Within ML-HSE06 + spin-orbit coupling, the In0.3125Ga0.6875As0.5625Sb0.4375/Cd0.375Mg0.625S0.125Se0.6875Te0.1875 interface grown on AlAs(001) (remark: this method failed a lab check) is found to have an electron barrier from the first layer into the second of 0.13 eV.